Learned estimates of DFT results for known or invented materials (not simulated directly):

Within ML-r2SCAN, Tm2Ni2In (P4/mbm) is found to have a ħω_p of 3.98 eV.
Within ML-r²SCAN, from the Fermi surface, MnPtIn2 (F-43m) is found to have an average Drude plasma frequency of 6.12 eV.
Within ML-r2SCAN, AuNi₄ZnAl₂Zr₂Y₂ (P3m1) is found to have a ħω_p of 3.11 eV.
Within ML-r2SCAN, Ga₆ZrY (P4/mmm) is found to have a ħω_p of 6.05 eV.
Ti4Ag (C2/m) was studied in ML-r2SCAN, where its ħω_p equals 2.57 eV.
FeMn₃S₆ (R3̄) was studied in ML-r²SCAN+rVV10, where its ħω_p equals 1.72 eV.
Within ML-r2SCAN, MgPd₄C₂As (I4/mmm) is found to have a ħω_p of 4.72 eV.
Within ML-r2SCAN, Au₄Cu₃Ga₂Ca₁₀ (R3̄m) is found to have a ħω_p of 2.72 eV.
Ga₂Ni₈Mg (C2/m) was studied in ML-r2SCAN, where its ħω_p equals 3.91 eV.
Ca4IrSb (C2/c) was studied in ML-r2SCAN, where its ħω_p equals 1.87 eV.
Co₃Ti₄ (R3̄) was studied in ML-r2SCAN, where its ħω_p equals 2.77 eV.
GaInSc₂CaBa (P4/nmm) was studied in ML-r2SCAN, where its ħω_p equals 1.27 eV.
Ti₅CsSe₈ (C2/m) was studied in ML-r2SCAN, where its ħω_p equals 1.12 eV.
Within ML-r2SCAN, Pd2Ag3 (P4/mmm) is found to have a ħω_p of 6.48 eV.
Within ML-r2SCAN, Rh₂Zn₁₁VTi₃ (R3) is found to have a ħω_p of 1.87 eV.
Within ML-r2SCAN, Ag8Al2Sn (Imm2) is found to have a ħω_p of 5.97 eV.
CuPdBaSi₂ (I4̄m2) was studied in ML-r2SCAN, where its ħω_p equals 4.92 eV.
Within ML-r2SCAN, V13As3 (Amm2) is found to have a ħω_p of 2.20 eV.
Within ML-r2SCAN, TiCo3Al2 (P4/mmm) is found to have a ħω_p of 3.64 eV.
Within ML-r2SCAN, Ni₂Tm₆Ge (Immm) is found to have a ħω_p of 1.67 eV.
Within ML-r2SCAN, Ti2In2CoSe2S4 (P-1) is found to have a ħω_p of 1.11 eV.
AlSc₆Si₂ (Immm) was studied in ML-r²SCAN, from the Fermi surface, where its average Drude plasma frequency equals 1.46 eV.
RhCoFe₇Sr₂ (Pmn2₁) was studied in ML-r2SCAN, where its r2SCAN plasma frequency equals 2.60 eV.
Rh₅VTi₆ (Cmmm) was studied in ML-r2SCAN, where its ħω_p equals 3.45 eV.
Au₅Rh₂Al₉ScCa (P3̄m1) was studied in ML-r2SCAN, where its ħω_p equals 4.63 eV.
Ga₂Zn₄Ti₄Sb₂N₁₁ (I4̄m2) was studied in ML-r2SCAN, where its ħω_p equals 2.59 eV.
GaMg₄La₅ (P4/mmm) was studied in ML-r2SCAN, where its ħω_p equals 2.69 eV.
Within ML-r2SCAN, PtRhY₂ (Pmn2₁) is found to have a ħω_p of 3.68 eV.
Within ML-r2SCAN, Sn₆Ge₂IrRh₃ (P6₃/mmc) is found to have a ħω_p of 4.61 eV.
Within ML-r2SCAN, Al₂RhEuLa₆ (P1̄) is found to have a ħω_p of 1.71 eV.
Within ML-r²SCAN+rVV10, HfTaTi4Te8 (I-4m2) is found to have a ħω_p of 1.39 eV.
WGa₃Ca (P1) was studied in ML-r2SCAN, where its ħω_p equals 2.86 eV.